Rough figures, taken from calculations and perturbed at random

monoclinic hafnium dioxide, N(i)–Ti(Hf) center; approximate DFT-HSE06 (remark: Ti_Hf–N_i(+5) may not be converged; Ti_Hf–N_i can rearrange into a lower defect); (5+/3+) CTL below the CBM: 4.93 eV
CuAu-I ordered InGaAs2 (space group P-4m2), Sn on In's site next to a vacancy of Ga, an ordered alloy; approximate DFT-HSE06 (remark: Sn_In–v_Ga can rearrange into a lower defect; v_Ga can rearrange into a lower defect); complex binding energy (> 0 is attractive) for Sn(In)^{+} + V(Ga)^{3-} -> (Sn(In)-V(Ga))^{2-}: 0.6 eV
monoclinic zirconium oxide, V(O)–Sr(Zr) center; approximate DFT-HSE06 (remark: at or just beyond a band edge in HSE06); (2-/3-) CTL above the VBM: 4.68 eV
Si2N2O (space group Cmc21), O on N's site next to a vacancy of Si; approximate DFT-HSE06 (remark: O_N–v_Si can rearrange into a lower defect; v_Si can rearrange into a lower defect); complex binding energy (> 0 is attractive) for O(N)^{+} + V(Si)^{0} -> (O(N)-V(Si))^{+}: 1.93 eV
GeO2 (space group P42/mnm), Co migration by the interstitial mechanism, rutile, charge +2, unpaired electrons: 1; approximate DFT-HSE06 (remark: By the program's test, r2SCAN's top is a crossing of two electronic states, and not a smooth saddle; If the spin changes on the way, to 3 unpaired electrons, the barrier in r2SCAN could be as low as 0.66 eV; If the spin changes on the way, to 3 unpaired electrons, the barrier in HSE06 could be as low as 0.41 eV); barrier to migration in the [0 0 1] direction: 1.69 eV
diamond cubic Si (space group Fd-3m), vacancy of Si next to a vacancy of Si; approximate DFT-HSE06; complex binding energy (> 0 is attractive) for V(Si)^{0} + V(Si)^{0} -> (V(Si)-V(Si))^{0}: 2.35 eV
gallium(III) arsenide (GaAs), Li(i)–Ga(As) center; approximate DFT-HSE06; complex binding energy (> 0 is attractive) for Ga(As)^{0} + Li(i)^{+} -> (Ga(As)-Li(i))^{+}: 0.27 eV
monoclinic indium gallium zinc oxide (InGaZnO4) (space group P2/m, no. 10), O(i)–Si(Ga) center, an ordered alloy; approximate DFT-HSE06; (2+/+) CTL above the VBM: 0.37 eV
4H-SiC (space group P63mc), Mg on Si's site next to Ti on Si's site; approximate DFT-HSE06; complex binding energy (> 0 is attractive) for Mg(Si)^{+} + Ti(Si)^{0} -> (Mg(Si)-Ti(Si))^{+}: -0.3 eV
wurtzite BeO (space group P63mc), B on Be's site next to Li on Be's site; approximate DFT-HSE06; complex binding energy (> 0 is attractive) for B(Be)^{+} + Li(Be)^{0} -> (B(Be)-Li(Be))^{+}: 0.1 eV
alpha-quartz silicon dioxide (space group P3221, no. 154), F(O)–As(Si) center; approximate DFT-HSE06; complex binding energy (> 0 is attractive) for As(Si)^{-} + F(O)^{-} -> (As(Si)-F(O))^{2-}: 0.54 eV
germanium (Ge), F(i)–C(Ge) center; approximate DFT-HSE06; complex binding energy (> 0 is attractive) for C(Ge)^{0} + F(i)^{+} -> (C(Ge)-F(i))^{+}: 0.46 eV